1. LaAlN2 (P3121), (10-14) surface: ML-DFT (r2SCAN) ionization energy 3.97 eV
2. ScTa2(P2O7)3 (P21/c), (1 0 -2) surface: ML-DFT (r2SCAN) ionization energy 5.05 eV
3. CoNbF6 (P42/mcm), (102) surface: ML-r²SCAN+rVV10 ionization energy 4.90 eV
4. C13H9CoNO5 (Imma), (0 1 1) surface: ML-r²SCAN+rVV10 ionization energy 4.91 eV
5. Cd3HfO5 (P42/mcm), (1 1 0) surface: ML-DFT (r2SCAN) ionization energy 5.64 eV
6. CaZn2As2 (P-3m1), (01-15) surface: ML-DFT (r2SCAN) ionization energy 4.05 eV
7. Ge3In2Te3 (R-3), (02-21) surface: ML-r²SCAN+rVV10 ionization energy 4.81 eV
8. In3AsS2 (Pmn21), (1 2 0) surface: ML-r²SCAN+rVV10 ionization energy 5.10 eV
9. CeCu2NpO2S2 (P4mm), (2 1 0) surface: ML-DFT (r2SCAN) ionization energy 2.82 eV
10. Cd2TeSe (R3m), (10-17) surface: ML-DFT (r2SCAN) ionization energy 5.62 eV
11. RbScS2 (R-3m), (10-14) surface: ML-DFT (r2SCAN) ionization energy 4.62 eV
12. Cs2RbInSbAs (Ima2), (1 1 0) surface: ML-r²SCAN+rVV10 ionization energy 2.07 eV